# Predictions of a model fitted to DFT for possibly hypothetical materials

When the (101) face of C16H16O5 [P21] is calculated with ML-r2SCAN+rVV10, the surface formation energy is 0.1 J m-2.
When the a-SiO2/a-HfO2 heterostructure with a ternary oxide interlayer of 75 cation% Cs and 25 cation% Ga is calculated with ML-r2SCAN (remark: a learned potential made the glass; this method failed a lab check; the HfO2 is largely crystalline), the threshold voltage shift is -1.75 V.